# Values estimated by a neural network for possibly hypothetical materials

Crystal  Space group  System  Functional  Remark  Result
Ga₉SnTi₂V₂  No. 146  (11-20) facet  ML-r²SCAN  -  surface energy γ 1.24 J/m²
O  No. 148  (14-50) facet  ML-r2SCAN+D4  -  surface energy γ 0.49 J/m²
CSeTh₂  No. 166  (0001) facet  ML-r2SCAN+rVV10  -  workfunction 4.52 eV
Ac₂O₇Si₂  No. 14  -  ML-r²SCAN  without LO-TO splitting  maximum zone-center phonon frequency (no LO-TO splitting) 1061 1/cm